Surrogate-model predictions

estimated r²SCAN+rVV10 run on YPt3(111) [Pm-3m]/Ag2SO4(001) [Fddd] interface (remark: this method failed a lab check: work of separation) finished: work of separation = 2.1 J/m²
estimated r²SCAN+rVV10 run on TiIr3(110) [Pm-3m]/KPrO2(10-14) [R-3m] interface (remark: this method failed a lab check: work of separation) finished: work of separation = 1.37 J/m²
estimated r²SCAN+rVV10 run on Ir(001) on Mo-ended Mo3Si(001) (A15 structure) (remark: this method has passed no lab check, and failed one on pairs that react) finished: work of separation = 5.46 J/m²
estimated r²SCAN+rVV10 run on F-43m GaAs(100) on Fm-3m PrN(100) finished: work of separation = 1.1 J/m²
estimated r²SCAN+rVV10 run on Hf5Si3(10-11) [P63/mcm]/CaIn2P2(10-10) [P63/mmc] interface (remark: this method failed a lab check: work of separation) finished: work of separation = 1.95 J/m²
estimated r²SCAN+rVV10 run on R-3m CdCl2(0001) on P-3m1 Nd2O3(0001) finished: work of separation = 0.42 J/m²
estimated r²SCAN+rVV10 run on Hf3Te2(001) [I4/mmm]/MnIr(110) [P4/mmm] interface finished: work of separation = 1.58 J/m²
estimated r²SCAN+rVV10 run on Hf(10-10) [P63/mmc]/Ti(0001) [P63/mmc] interface finished: work of separation = 4.02 J/m²